ML-DFT (r2SCAN) predicts that crystalline MoIrN2/a-Al2O3 (remark: a learned potential made the glass) has a work of separation W_sep without relaxation of 1.67 J m⁻².
ML-DFT (r2SCAN) predicts that Mo3V/a-HfSiO4, with 2 interfacial O atoms per nm² (remark: a learned potential made the glass) has a work of separation W_sep without relaxation of 1.73 J m⁻².